Surrogate-model predictions for possibly hypothetical materials (not first-principles results):

ML-r²SCAN predicts that C8H5BrN2S (P-1) has an electronic permittivity by r2SCAN of 3.4.

ML-HSE06 gives NiNb2O6 (Pbam) an electronic permittivity of 5.2.

ML-HSE06 predicts that LiCrHfS4 (Imma) has an electronic permittivity of 6.3.

ML-r²SCAN0 gives Cs3Bi2NbV2O12 (C2/c) an electronic permittivity of 3.4.

ML-HSE06 gives MnFe(GaO3)2 (P-1) an electronic permittivity of 4.5.

ML-HSE06, on the structure from r²SCAN+rVV10 predicts that ordered W0.875Mo0.125S2 (P-6m2) has an electronic permittivity in HSE06 of 10.

ML-HSE06 gives RbLa2NbO6 (P21/c) an electronic permittivity of 3.9.

ML-HSE06 gives ordered Ba0.5Sr0.5FeBO4 (P2_1/c) an electronic permittivity of 3.3.

ML-HSE06 predicts that BeGa2Si2O8 (I4_1/acd) has an electronic permittivity of 3.1.

ML-HSEsol gives Cu2Cd3Ga2S2Cl6 (P-1) an electronic permittivity of 4.0.

ML-HSE06 predicts that Na2AcF6 (P-3) has an electronic permittivity of 2.3.

ML-r²SCAN predicts that NaTa7AlAg7O23 (R3c) has an electronic permittivity by r2SCAN of 5.5.

ML-r²SCAN predicts that MgAl2Te2S2 (R-3m) has an electronic permittivity by r2SCAN of 5.5.

ML-HSE06 gives CsAu4F13 (I-4) an electronic permittivity of 2.5.

ML-r²SCAN gives BaCdSiS4 (I222) an electronic permittivity by r2SCAN of 4.6.

ML-r²SCAN gives Li7Cd5ScGe3O16 (P1) an electronic permittivity by r2SCAN of 3.5.